Estimated by a model fitted to DFT

[surrogate r2SCAN+rVV10] R-3c Al2O3(0001) on P63/mmc SrIn2P2(0001): interface separation energy = 1.02 J/m^2
[surrogate r2SCAN+rVV10] Pd2Si(11-21) covered by LiGa(110): interface separation energy = 2.13 J/m^2
[surrogate r2SCAN+rVV10] TiSi(110) covered by WB2(0001): interface separation energy = 4.28 J/m^2
[surrogate r2SCAN+rVV10] Rb2S5(001) covered by WB(001) (remark: this method failed a lab check: work of separation): interface separation energy = 1.4 J/m^2
[surrogate r2SCAN+rVV10] IrF3(0001) covered by PtSe2(0001) (remark: this method failed a lab check: work of separation): interface separation energy = 0.88 J/m^2
[surrogate r2SCAN+rVV10] Dy2O3(110) covered by LaMg3(110) (remark: this method failed a lab check: work of separation): interface separation energy = 1.57 J/m^2
[surrogate r2SCAN+rVV10] SnS2(0001) covered by ZrSi2(010) (remark: this method failed a lab check: work of separation): interface separation energy = 2.09 J/m^2
[surrogate r2SCAN+rVV10] InP(110) covered by ZnGa2Te4(001): interface separation energy = 0.78 J/m^2
[surrogate r2SCAN+rVV10] Pm-3m HoRh(100) on P6/mmm YCo5(0001): interface separation energy = 4.26 J/m^2
[surrogate r2SCAN+rVV10] monoclinic MoO2(10-1) covered by Ti5Te4(110): interface separation energy = 1.06 J/m^2
[surrogate r2SCAN+rVV10] NiSi2(111) covered by Nb5N6(0001): interface separation energy = 2.27 J/m^2
[surrogate r2SCAN+rVV10] NaCl(110) covered by Sr3P4(110): interface separation energy = 0.55 J/m^2